Task: estimate the ML-r2SCAN result for the (10-12) face of Pt2Fe3Ag (P6_3/mmc, hexagonal).
Answer: surface energy 1.7 J/m2

Task: estimate the ML-r2SCAN+rVV10 result for the (100) surface of Zn2TeS (Pna21).
Answer: surface energy 0.5 J/m2